# A fitted model's guesses

[ML-r2SCAN] amorphous Y91Nb4W5 oxide (remark: a learned potential made the glass): static dielectric constant = 19.1
[ML-r2SCAN] amorphous Se₀.₄₉Ge₀.₃₄Te₀.₁₇ (remark: a learned potential made the glass): static dielectric constant = 12.6
[ML-r2SCAN] amorphous As₀.₄₆Te₀.₃₈Ge₀.₁₆ (remark: a learned potential made the glass): static dielectric constant = 20.0
[ML-r2SCAN] amorphous Cu74Ta22Ti4 oxide (remark: a learned potential made the glass): static dielectric constant = 16.5
[ML-r2SCAN] amorphous Ta₀.₈Te₀.₂O₂.₄ (remark: a learned potential made the glass): static dielectric constant = 19.8
[ML-r2SCAN] amorphous Fe57Ti26Hf12Se5 oxide (remark: a learned potential made the glass): static dielectric constant = 19.1
[ML-r2SCAN] amorphous Ga35As6Se59 (remark: a learned potential made the glass): static dielectric constant = 11.5
[ML-r2SCAN] amorphous Si₀.₅₈La₀.₂₉Al₀.₁₃O₁.₇₉ (remark: a learned potential made the glass): static dielectric constant = 9.8
[ML-r2SCAN] amorphous Si52Fe35P13 oxide (remark: a learned potential made the glass): static dielectric constant = 5.74
[ML-r2SCAN] amorphous hafnium aluminum oxynitride (Al/(Hf+Al) = 0.37, N/(N+O) = 0.4) (remark: a learned potential made the glass): static dielectric constant = 18.6
[ML-r2SCAN] amorphous silicon yttrium oxynitride (Y/(Si+Y) = 0.29, N/(N+O) = 0.16) (remark: a learned potential made the glass): static dielectric constant = 8.6
[ML-r2SCAN] amorphous Si₀.₃₆La₀.₃₅Hf₀.₂₉O₁.₈₂ (remark: a learned potential made the glass): static dielectric constant = 14.8
[ML-r2SCAN] amorphous silicon gallium oxynitride (Ga/(Si+Ga) = 0.49, N/(N+O) = 0.74) (remark: a learned potential made the glass): static dielectric constant = 10.3
[ML-r2SCAN] amorphous S-Ni-H (30 at.% Ni and 30 at.% H, balance S, 2.262 g/cc) (remark: a learned potential made the glass): static dielectric constant = 12.7
[ML-r2SCAN] amorphous Si72Zr15Ti13 oxide (remark: a learned potential made the glass): static dielectric constant = 6.06
[ML-r2SCAN] amorphous Se₀.₅₃Te₀.₂₈Sb₀.₁Si₀.₀₉ (remark: a learned potential made the glass): static dielectric constant = 17.6
[ML-r2SCAN] amorphous Ca₀.₄₈Sr₀.₂₄P₀.₂₄Nb₀.₀₄O₁.₄₂ (remark: a learned potential made the glass): static dielectric constant = 11.5
[ML-r2SCAN] amorphous Si82Al18 oxynitride with 53% N (remark: a learned potential made the glass): static dielectric constant = 7.09
[ML-r2SCAN] amorphous Ta₀.₈₃W₀.₁₇O₂.₅₈ (remark: a learned potential made the glass): static dielectric constant = 18.1
[ML-r2SCAN] amorphous Nb₀.₅Zr₀.₃₈Hf₀.₁₂O₂.₂₅ (remark: a learned potential made the glass): static dielectric constant = 22.6
[ML-r2SCAN] amorphous Te55Zr41Ni4 oxide (remark: a learned potential made the glass): static dielectric constant = 18.2
[ML-r2SCAN] amorphous Hf₀.₅₃Si₀.₂₉W₀.₁₈O₂.₁₈ (remark: a learned potential made the glass): static dielectric constant = 10.8
[ML-r2SCAN] amorphous Se₀.₄₆S₀.₃Mg₀.₂₄ (remark: a learned potential made the glass): static dielectric constant = 9.3
[ML-r2SCAN] amorphous Ta₀.₅₂Pb₀.₃Hf₀.₁₈O₁.₉₆ (remark: a learned potential made the glass): static dielectric constant = 20.1
[ML-r2SCAN] amorphous S₀.₉Te₀.₀₇Fe₀.₀₃ (remark: a learned potential made the glass): static dielectric constant = 6.25
[ML-r2SCAN] amorphous Ge₀.₅₉Se₀.₃₁Ti₀.₁ (remark: a learned potential made the glass): static dielectric constant = 21.7
[ML-r2SCAN] amorphous InSnOx (In:Sn = 61:39) (remark: a learned potential made the glass): static dielectric constant = 15.7
[ML-r2SCAN] amorphous Ta₀.₅Al₀.₂₈Bi₀.₁₄Ti₀.₀₈O₂.₀₄ (remark: a learned potential made the glass): static dielectric constant = 16.7
[ML-r2SCAN] amorphous Hf₀.₆₇La₀.₁₇Al₀.₁₆O₁.₈₃ (remark: a learned potential made the glass): static dielectric constant = 18.7
[ML-r2SCAN] amorphous Si₀.₄₆K₀.₃₈Na₀.₁₆O₁.₁₉ (remark: a learned potential made the glass): static dielectric constant = 6.42
[ML-r2SCAN] amorphous Ti79Hf17Al4 oxide (remark: a learned potential made the glass): static dielectric constant = 27.6
[ML-r2SCAN] amorphous Al45Li32B23 oxide (remark: a learned potential made the glass): static dielectric constant = 6.88